Compound, Symmetry, System, Theory, Remark, Result
C11H12O7S, "C2, monoclinic", -, ML-r2SCAN+rVV10, -, estimated electronic band gap 4.00 eV
Sc4InAg5, "P4/mmm, tetragonal", -, ML-r2SCAN, -, ωp 4.37 eV
amorphous S56Te33Si11, -, -, ML-r2SCAN+D3, a learned potential made the glass, E_form -0.14 eV atom⁻¹
cubic Cu3NbS4(100) deposited on cubic BaSnO3(110), -, -, ML-r2SCAN+rVV10 with HSE06 band edges, -, barrier height for holes going from Cu3NbS4 to BaSnO3 1.99 eV
ML WSi2N4 in contact with Ru(10-11), -, -, ML-r2SCAN+rVV10, -, unrelaxed interfacial cleavage energy 0.61 J/m2
AgScO2, P21/c, at 300 K, ML-r2SCAN, -, lattice thermal conductivity κ_pure of isotopically pure material 5.0 W m-1 K-1
Ba2CaNbO6, "Fm-3m, cubic", "V_O^0 center, O-rich regime", ML-r2SCAN, -, formation energy E_f -0.19 eV
AlxGa1−xN (x = 0.125)/In0.0625Al0.3125Ga0.625N on a (10−10) In0.1875Ga0.8125N substrate, -, -, ML-HSE06 with spin–orbit coupling, this method failed a lab check, barrier height for electrons going from Al0.125Ga0.875N to In0.0625Al0.3125Ga0.625N 0.05 eV
"germanium-antimony-tellurium-sulfur glass (24 at.% Ge, 19 at.% Sb, 41 at.% Te and 16 at.% S)", -, -, an ML model of a learned potential, -, mass density (ρ) 5.20 g/cm3
rhombohedral Sb2Te3(0001) deposited on TiO2(100) [P42/mnm], -, -, ML-r2SCAN+rVV10 with HSE06 band edges, -, barrier height for holes going from Sb2Te3 to TiO2 3.02 eV
Ga0.5Zr0.5O1.5N0.17 gate dielectric on ML WS2, -, -, ML-r2SCAN with hybrid band edges, a learned potential made the glass; this method failed a lab check, electron barrier height 1.14 eV
In2O3(0001) (corundum type) covered by Zn(0001), -, -, ML-r2SCAN+rVV10, this method failed a lab check, ideal work of separation 1.13 J/m2
KHfOS, "P4/nmm, tetragonal", -, ML-r2SCAN, -, ωp 2.77 eV
Fm-3m ScS(100) on P-6m2 MoP(10-11), -, -, ML-r2SCAN+rVV10, this method failed a lab check, ideal work of separation 2.11 J/m2
Rh2TiSi, "I4/mmm, tetragonal", -, ML-r2SCAN, -, shear elastic modulus 81 GPa
(100)-oriented Ba3CrO5 surface, "P4/ncc, tetragonal", -, ML-r2SCAN+U, -, VBM depth below vacuum 2.15 eV
BaSnO3/PbZrxTi1−xO3 (x = 0.5) on a (001) NaTa0.5Sb0.5O3 substrate, -, -, an ML model of a dielectric-dependent hybrid with spin–orbit coupling, this method failed a lab check, barrier height for electrons going from BaSnO3 to PbZr0.5Ti0.5O3 0.93 eV
AgSbWO6, Ima2, -, ML-r2SCAN+rVV10, -, bulk modulus K 129 GPa
orthorhombic Cs2S3(010) deposited on rhombohedral Ba2BiSbO6(01-12), -, -, ML-r2SCAN+rVV10 with HSE06 band edges, -, barrier height for holes going from Cs2S3 to Ba2BiSbO6 0.00 eV
Re, "P63/mmc, hexagonal", isolated F impurity, ML-r2SCAN, -, enthalpy of solution from the pure element 0.77 eV
bcc W, -, isolated Zr impurity, ML-r2SCAN, -, enthalpy of solution from the pure element 0.12 eV
Ca3Mg2In4, "C2/m, monoclinic", -, ML-r2SCAN, -, bulk modulus K 39.3 GPa
NiAl, "Pm-3m, cubic", "one aluminum and one nickel atom with their lattice sites swapped, charge: 0", ML-r2SCAN, -, formation energy of a close antisite pair 2.28 eV
Tl2WO4, C2, -, ML-r2SCAN, -, hole effective mass 2.02 m_0
ML InSe in contact with CoSi2(111), -, -, ML-r2SCAN+rVV10, -, unrelaxed interfacial cleavage energy 0.32 J/m2
Ta, Im-3m, dilute La solute, ML-r2SCAN, -, enthalpy of solution from the pure element 2.89 eV
C8H18Br3FeN2O6, C2, -, ML-HSE06, -, estimated electronic band gap 3.19 eV
rock salt-structured TiC(001) covered by CuAu(101), -, -, ML-r2SCAN+rVV10, this method failed a lab check, ideal work of separation 2.13 J/m2
crystalline W3Ru on amorphous HfSiO4 with 7 O/nm² between them, -, -, ML-r2SCAN, a learned potential made the glass, work of separation with slabs frozen at the interface geometry 1.16 J/m2
Te3SO12, "R-3c, rhombohedral", -, ML-r2SCAN, -, low-frequency dielectric constant 19.9
EuGa2Si2Se2, "R-3m, rhombohedral", -, ML-r2SCAN+rVV10, -, estimated electronic band gap 0.00 eV
ThH2-structured Pt2Si(101) covered by La(111), -, -, ML-r2SCAN+rVV10, this method failed a lab check, ideal work of separation 3.31 J/m2